Estimates, from a fitted model

ML-estimated volume per atom [Å³/atom]
CaMg2Si2K2O8: 13.3
ordered Si0.25Sn0.75: 30
P-421m Sm2Si2.5Al0.3O3.7N3.5: 13.0
SrH10C4NCl3O: 11.9
NaLa2SbO6: 13.8
BaPdSb2: 28
YbEuZr4N7: 13.2
Hg2P0.24As2.76Br: 26
N5Ti6O7Y: 10.8
CeCu5Si: 15.0
Na0.75Zn13I0.25 (Fm-3c, No. 226): 16.3
Si2Ge3Ta6O25: 12.9
YRh0.8Ir3.2Ge2: 16.0
Bi2Te1.8O1.2: 26
CsSeF5: 19.1
RbPrZnTe3: 36
Nd6BrN3O4: 17.8
Ga2H12Se7N2O3: 14.4
TlInO2: 15.9
Y2GeS5: 22
Tl2KNbF5.4Cl0.6: 19.8
CsK8Al3P6: 30
Rb2CsGaF6: 19.1
Nd6MnSe2 (P-62m, No. 189): 28
Zr4BOs2 (Fd-3m, No. 227): 17.3
W3C9O22: 14.6
Ca19Ag8Si7: 27
AgNi2Pb: 15.3
Lu2InAu2: 22
SmCuTeO: 19.1
AlMoV2Se9: 24
Cl2CoH8N4: 9.9